# Surrogate-model predictions (not first-principles results)

[ML-r²SCAN+rVV10 with HSE06 band edges] CrB-type TaB(111) on a tetragonal Cu2WS4(001) substrate (remark: this method failed a lab check): n-type Schottky barrier = 0.72 eV
[ML-r²SCAN+rVV10 with HSE06 band edges] orthorhombic Pt2Ge3(100) on a cubic InAs(110) substrate (remark: this method failed a lab check): n-type Schottky barrier = -0.25 eV
[ML-r²SCAN+rVV10 with HSE06 band edges] Fm-3m Pb(100) on R-3m Bi2Te3(0001) (remark: this method failed a lab check): n-type Schottky barrier = -0.85 eV
[ML-r²SCAN+rVV10 with HSE06 band edges] hexagonal NbB2(10-11) on a monoclinic Ta2O5(100) substrate (remark: this method failed a lab check): n-type Schottky barrier = 0.61 eV
[ML-r²SCAN+rVV10 with HSE06 band edges] face-centered cubic Pt(111) on an orthorhombic GdScO3(100) substrate (remark: this method failed a lab check; 4f levels left out): n-type Schottky barrier = 3.45 eV
[ML-r²SCAN+rVV10 with HSE06 band edges] Immm Nb3B4(001) on Fm-3m PbSe(111), fit 3 (remark: this method failed a lab check): n-type Schottky barrier = -0.53 eV
[ML-r²SCAN+rVV10 with HSE06 band edges] cubic LaRh2(110) on a tetragonal KAlF4(001) substrate (remark: this method failed a lab check): n-type Schottky barrier = 1.98 eV
[ML-r²SCAN+rVV10 with HSE06 band edges] cubic LaTe(100) on a β-Li3Sb(111) substrate, coincidence cell 3 (remark: this method failed a lab check): n-type Schottky barrier = 0.39 eV
[ML-r²SCAN+rVV10 with HSE06 band edges] tetragonal Nb4O5(100) on an orthorhombic perovskite BaPbO3(001) substrate (remark: this method failed a lab check): n-type Schottky barrier = -1.00 eV
[ML-r²SCAN+rVV10 with HSE06 band edges] hexagonal C(0001) on an orthorhombic SrSnO3(001) substrate (remark: this method failed a lab check): n-type Schottky barrier = 0.70 eV
[ML-r²SCAN+rVV10 with HSE06 band edges] delafossite PtCoO2(0001) on a cubic MgS(100) substrate (remark: this method failed a lab check): n-type Schottky barrier = 0.75 eV
[ML-r²SCAN+rVV10 with HSE06 band edges] cubic TbHg(100) on an orthorhombic La3TaO7(100) substrate (remark: this method failed a lab check; 4f levels left out): n-type Schottky barrier = 0.48 eV
[ML-r²SCAN+rVV10 with HSE06 band edges] tetragonal CoPt(100) on a cubic BaZrO3(100) substrate, coincidence cell 2 (remark: this method failed a lab check): n-type Schottky barrier = 1.53 eV
[ML-r²SCAN+rVV10 with HSE06 band edges] tetragonal NbP(101) on a rhombohedral B6As(01-12) substrate (remark: this method failed a lab check): n-type Schottky barrier = 1.26 eV
[ML-r²SCAN+rVV10 with HSE06 band edges] hexagonal TaB2(10-12) on a rhombohedral Ga2O3(0001) substrate (remark: this method failed a lab check): n-type Schottky barrier = 0.84 eV
[ML-r²SCAN+rVV10 with HSE06 band edges] cubic CoSi(100) on a trigonal SrMg2Sb2(0001) substrate (remark: this method failed a lab check): n-type Schottky barrier = 0.67 eV
[ML-r²SCAN+rVV10 with HSE06 band edges] hexagonal Ti2GaC(0001) on a hexagonal GaS(0001) substrate (remark: this method failed a lab check): n-type Schottky barrier = 1.32 eV
[ML-r²SCAN+rVV10 with HSE06 band edges] Fm-3m ScS(100) on R-3m NaN3(01-12) (remark: this method failed a lab check): n-type Schottky barrier = 0.98 eV
[ML-r²SCAN+rVV10 with HSE06 band edges] body-centered cubic V(100) on a trigonal Pr2O2Se(0001) substrate (remark: this method failed a lab check; 4f levels left out): n-type Schottky barrier = 0.61 eV
[ML-r²SCAN+rVV10 with HSE06 band edges] anti-ThCr2Si2-type La2BiO2(103) on a hexagonal KSnAs(10-10) substrate (remark: this method failed a lab check): n-type Schottky barrier = 0.87 eV
[ML-r²SCAN+rVV10 with HSE06 band edges] Fm-3m ZrC(100) on I-42d AgGaSe2(101) (remark: this method failed a lab check): n-type Schottky barrier = 0.48 eV
[ML-r²SCAN+rVV10 with HSE06 band edges] rhombohedral PdCoO2(0001) on a cubic AlP(110) substrate (remark: this method failed a lab check): n-type Schottky barrier = 0.87 eV
[ML-r²SCAN+rVV10 with HSE06 band edges] Fddd TiSi2(001) on Fm-3m KH(100) (remark: this method failed a lab check): n-type Schottky barrier = 0.77 eV
[ML-r²SCAN+rVV10 with HSE06 band edges] hexagonal Hf3Al3C5(0001) on an α-CaF2(111) substrate (remark: this method failed a lab check): n-type Schottky barrier = 1.86 eV
[ML-r²SCAN+rVV10 with HSE06 band edges] hexagonal WN(0001) on a cubic LuNiSb(110) substrate (remark: this method failed a lab check): n-type Schottky barrier = 0.12 eV
[ML-r²SCAN+rVV10 with HSE06 band edges] Fm-3m ScSb(100) on Fm-3m Xe(100) (remark: this method failed a lab check): n-type Schottky barrier = 2.89 eV
[ML-r²SCAN+rVV10 with HSE06 band edges] cubic Fe(110) on a β-Zr2N2S(0001) substrate (remark: this method failed a lab check): n-type Schottky barrier = -0.11 eV
[ML-r²SCAN+rVV10 with HSE06 band edges] cubic TaN(100) on an orthorhombic SiSe2(110) substrate (remark: this method failed a lab check): n-type Schottky barrier = 0.28 eV
[ML-r²SCAN+rVV10 with HSE06 band edges] tetragonal TaAs(001) on a cubic perovskite KMgH3(100) substrate, coincidence cell 4 (remark: this method failed a lab check): n-type Schottky barrier = 0.90 eV
[ML-r²SCAN+rVV10 with HSE06 band edges] Fm-3m Pb(110) on Pm-3m Mg3NF3(100), fit 2 (remark: this method failed a lab check): n-type Schottky barrier = 2.46 eV
[ML-r²SCAN+rVV10 with HSE06 band edges] tetragonal CuAl2(110) on a cubic ZnS(111)B substrate, coincidence cell 4 (remark: this method failed a lab check): n-type Schottky barrier = 1.40 eV
[ML-r²SCAN+rVV10 with HSE06 band edges] hexagonal Cr2AlC(0001) on an orthorhombic Pb3O4(110) substrate (remark: this method failed a lab check): n-type Schottky barrier = 0.41 eV